Approximate values: calculated results with some random noise added.

For a system consisting of diffusion of the Si_Al-V_Al complex in Al (aluminum), the approximate r²SCAN binding energy between a solute atom and a vacancy (positive if favourable) is about 0.09 eV.
For P4mm PbTiO3(210) on P63/mmc LiO(10-10), the band offset CBM(film) − CBM(substrate) expected from approximate r²SCAN+rVV10 with HSE06 band edges is -0.1 eV.
The approximate r²SCAN value of the migration barrier in all three dimensions for interstitial Pd diffusion in Ge (germanium) (neutral charge state) is about 0.4 eV.
The approximate r²SCAN ΔEm for migration in the (0 0 1) plane for C migration by the vacancy mechanism in LiTaO3 (R3c, rhombohedral, on O's site, paired with a vacancy of O, charge 0) (remark: The lowest form's or the saddle's largest moves, in the smaller cell and then in HSE06, add up to over 0.8 Å, so HSE06's value is less sure) is 2.44 eV.
The approximate r²SCAN+rVV10 with HSE06 band edges data give the band offset VBM(bottom layer) − VBM(top layer) for HfSe3 on WTeSe (remark: this method failed a lab check: barrier for holes) as 0.4 eV.
Modelling the copper interstitial defect at the interface formed by GaP on the (001) face of silicon (0.84·10¹⁴ at./cm²) with approximate r²SCAN, one finds that the E_seg (from bulk Si) is about 0.0 eV.
